| formula | symmetry | theory | result |
|---|---|---|---|
| triclinic Sc<sub>4</sub>Zr<sub>3</sub>Hf<sub>21</sub>N<sub>36</sub> | P-1, no. 2 | ML-DFT (r2SCAN) | hole effective mass 1.1 m_e |
| monoclinic KYSe<sub>2</sub>O<sub>8</sub> | C2/m, no. 12 | ML-r²SCAN, averaged at 300 K, over all directions | mean hole effective mass m<sub>h</sub>* 5 m_e |
| monoclinic CsSbGe<sub>2</sub>Se<sub>6</sub>S | C2, no. 5 | ML-r²SCAN+rVV10 | hole effective mass 1.6 m_e |
| triclinic Sr<sub>5</sub>V<sub>3</sub>O<sub>12</sub>F (strontium vanadate fluoride) | P-1, no. 2 | ML-DFT (r2SCAN) | hole effective mass 16 m_e |
| orthorhombic C<sub>12</sub>H<sub>12</sub>AgO<sub>12</sub>Cd | C222<sub>1</sub>, no. 20 | ML-r²SCAN+rVV10 | hole effective mass 6 m_e |
| orthorhombic Li<sub>2</sub>SiTe<sub>2</sub>Se | Cmc2<sub>1</sub>, no. 36 | ML-HSE06 with spin-orbit coupling where it matters, averaged at 300 K, over all directions | HSE06 mean hole effective mass m<sub>h</sub>* 0.8 m_e |
| monoclinic SnRhF<sub>7</sub> | P2<sub>1</sub>, no. 4 | ML-r²SCAN+rVV10, averaged at 300 K | mean hole effective mass m<sub>h</sub>* 12 m_e |
| CsK5F6 | C2/m | ML-DFT (r2SCAN) | hole effective mass 8 m_e |